In the case of Pr4YAl10Cu4, the room-temperature ML-estimated temperature of fusion is 1100 K.